Crystal, Space group, System, Functional, Remark, (0/1−) defect level above the top of the valence band [eV]
La2ZnNiO6, R-3, O-site N, ML-HSE, further charges may be stable, 1.72
magnesium pyrovanadate (Mg2V2O7), P2_1/c, O-site F, ML-HSE, further charges may be stable, 4.42
In3GaAs4, P-43m, Sr on Ga's site, ML-DD-RSH-CAM, further charges may be stable, 0.04
ringwoodite (dimagnesium silicate), -, Si-site B, ML-HSE, further charges may be stable, 1.75
RbYO2, P6_3/mmc, Y-site Co, ML-HSE, further charges may be stable, 1.89
Y2O3, Ia-3, I on O's site, ML-HSE, further charges may be stable, 5.07
Ca3MgO4, Cmmm, P on O's site, ML-r²SCAN with HSE06 band edges, further charges may be stable, 2.88
CuGaSeS, I212121, N on Se's site, ML-r²SCAN with HSE06 band edges, further charges may be stable, 0.16
stannite-type Cu2CdSnTe4, -, Te-site N, ML-DD-RSH-CAM, further charges may be stable, 0.07
ScInO3, Cmc2_1, O self-interstitial, ML-HSE, further charges may be stable, 2.35
Cu2MgSnS4, I-42m, N on S's site, ML-r²SCAN with HSE06 band edges, further charges may be stable, 0.60
KHfSe2F, P2_1/m, K vacancy, ML-r²SCAN with HSE06 band edges, further charges may be stable, 0.29
InAl3P4, P-43m, P antisite on the In site, ML-HSE, further charges may be stable, 2.18
BaVSe4, P-1, Se vacancy, ML-DD-RSH-CAM, further charges may be stable, 1.45
baria (BaO), Fm-3m, O-site C, ML-DD-RSH-CAM, further charges may be stable, 3.87
CaY2S4, Pnma, S-site N, ML-r²SCAN with HSE06 band edges, further charges may be stable, 0.48